Estimated by a model fitted to DFT

ML-estimated hybrid DFT (HSE06) gives the Ba_Zr-Hf_Zr complex in baddeleyite (zirconium oxide) (remark: shallow levels aren't counted) a (+/0) charge transition level above the VBM of 0.66 eV.
ML-predicted hybrid DFT (HSE06) predicts that Be on Al's site next to Mg on Al's site in α-Al2O3 in R-3c (remark: shallow levels aren't counted) has a (+/0) charge transition level above the VBM of 0.69 eV.
surrogate hybrid DFT (HSE06) gives W on Hf's site next to interstitial Cu in monoclinic HfO2 in P21/c an association energy for (W_Hf-Cu_i)′′′ formed from W_Hf′ + Cu_i′ + e⁻ (positive if bound) of 1.01 eV.
surrogate hybrid DFT (HSE06) predicts that the Al_C-F_i complex in 4H-carborundum has an association energy for (Al_C-F_i)′′ formed from Al_C′ + F_i′ (positive if bound) of 0.05 eV.